Machine-learning estimates, not calculations

Calculations on I41/amd YPO4(100) on P-3m1 AgScSe2(0001) with ML-predicted r²SCAN+rVV10 yield an interface separation energy of 0.5 J m⁻².
Calculations on cubic SrPd2(100) on tetragonal SrO2(001) with ML-predicted r²SCAN+rVV10 (remark: this method failed a lab check: work of separation) yield an interface separation energy of 1.4 J m⁻².
With ML-predicted r²SCAN+rVV10, we obtain for AlPO4(10−12) with a Ta(110) overlayer (remark: this method failed a lab check: a work of adhesion's change between two substrates) a work of interfacial separation per unit area of 1.8 J m⁻².
With ML-predicted r²SCAN+rVV10, we obtain for orthorhombic HfSi(210) on orthorhombic Ni2Si(100) an interface separation energy of 3.4 J m⁻².
With ML-predicted r²SCAN+rVV10, we obtain for cubic Mo(110) on monoclinic CuAl(11-2) an interface separation energy of 4.1 J m⁻².
Calculations on Cmcm SrSn(001) on P-3m1 ZrSe2(0001) with ML-predicted r²SCAN+rVV10 (remark: this method failed a lab check: work of separation) yield an interface separation energy of 0.7 J m⁻².
With ML-predicted r²SCAN+rVV10, we obtain for hexagonal YbSi2(11-21) on orthorhombic Ti9Se2(010) an interface separation energy of 2.3 J m⁻².
Calculations on I4/mcm Zr2Si(001) on R-3c GaBO3(10-11) with ML-predicted r²SCAN+rVV10 (remark: this method failed a lab check: work of separation) yield an interface separation energy of 2.7 J m⁻².
With ML-predicted r²SCAN+rVV10, we obtain for cubic InSb(110) on orthorhombic LaScO3(100) an interface separation energy of 0.5 J m⁻².
Calculations on Sn(100) on YAlO3(010) (orthorhombic perovskite structure) with ML-predicted r²SCAN+rVV10 (remark: this method failed a lab check: a work of adhesion's change between two substrates) yield a work of interfacial separation per unit area of 1.3 J m⁻².
With ML-predicted r²SCAN+rVV10, we obtain for tetragonal TiSb2(101) on tetragonal Ta3B2(110) an interface separation energy of 3.5 J m⁻².
With ML-predicted r²SCAN+rVV10, we obtain for NbSi2(0001) with a Co(0001) overlayer (remark: this method has passed no lab check, and failed one on pairs that react) a work of interfacial separation per unit area of 4.3 J m⁻².
With ML-predicted r²SCAN+rVV10, we obtain for monoclinic InNbO4(010) on orthorhombic Ag2GeO3(010) an interface separation energy of 1.5 J m⁻².
Calculations on cubic KH(100) on orthorhombic BaAu2P4(001) with ML-predicted r²SCAN+rVV10 yield an interface separation energy of 0.7 J m⁻².
With ML-predicted r²SCAN+rVV10, we obtain for rhombohedral CuInO2(01-12) on tetragonal YVO4(110) an interface separation energy of 0.9 J m⁻².
Calculations on Zr(0001) on In2O3(11−20) (corundum structure) with ML-predicted r²SCAN+rVV10 (remark: this method failed a lab check: a work of adhesion's change between two substrates) yield a work of interfacial separation per unit area of 5.1 J m⁻².
Calculations on rhombohedral AlF3(01-12) on monoclinic HfS3(001) with ML-predicted r²SCAN+rVV10 yield an interface separation energy of 0.2 J m⁻².
Calculations on orthorhombic TiB(101) on rhombohedral KYS2(10-14) with ML-predicted r²SCAN+rVV10 (remark: this method failed a lab check: work of separation) yield an interface separation energy of 1.4 J m⁻².
With ML-predicted r²SCAN+rVV10, we obtain for cubic TaC(100) on monoclinic HfTe3(001) an interface separation energy of 0.9 J m⁻².
With ML-predicted r²SCAN+rVV10, we obtain for P4/mmm Ba2Nb5O9(001) on Pnma PrScO3(101) (remark: this method failed a lab check: work of separation) an interface separation energy of 2 J m⁻².
With ML-predicted r²SCAN+rVV10, we obtain for P63/mmc Ru(10-10) on Fd-3m Fe3O4(100) an interface separation energy of 3.5 J m⁻².
Calculations on cubic Co2MnSi(111) on hexagonal Pt2B(0001) with ML-predicted r²SCAN+rVV10 yield an interface separation energy of 3.9 J m⁻².
Calculations on cubic TmIn3(110) on hexagonal Zr(10-10) with ML-predicted r²SCAN+rVV10 yield an interface separation energy of 2.7 J m⁻².
With ML-predicted r²SCAN+rVV10, we obtain for cubic NbRh3(111) on orthorhombic GdGaO3(110) (remark: this method failed a lab check: work of separation) an interface separation energy of 2.3 J m⁻².
With ML-predicted r²SCAN+rVV10, we obtain for tetragonal Hf5Te4(100) on orthorhombic Sr2GeSe4(100) (remark: this method failed a lab check: work of separation) an interface separation energy of 0.8 J m⁻².
Calculations on Fm-3m Pt(100) on Cmcm ZrGe2(021) with ML-predicted r²SCAN+rVV10 yield an interface separation energy of 4 J m⁻².
Calculations on cubic Al(100) on tetragonal Cu2ZnGeTe4(001) with ML-predicted r²SCAN+rVV10 (remark: this method failed a lab check: work of separation) yield an interface separation energy of 1.1 J m⁻².
With ML-predicted r²SCAN+rVV10, we obtain for orthorhombic ZrPtGe(100) on monoclinic ZrTe3(10-1) an interface separation energy of 3 J m⁻².
With ML-predicted r²SCAN+rVV10, we obtain for tetragonal SrGa4(103) on hexagonal SrAg5(10-10) an interface separation energy of 1.5 J m⁻².
Calculations on monoclinic HfZrO4(10-2) [ferroelectric hafnia (210)] on orthorhombic RuP2(010) with ML-predicted r²SCAN+rVV10 yield an interface separation energy of 1.2 J m⁻².
With ML-predicted r²SCAN+rVV10, we obtain for rhombohedral B13C2(01-12) on hexagonal BaAg5(11-21) an interface separation energy of 2.7 J m⁻².
Calculations on cubic NbIr3(111) on cubic AgBr(100) with ML-predicted r²SCAN+rVV10 (remark: this method failed a lab check: work of separation) yield an interface separation energy of 1.5 J m⁻².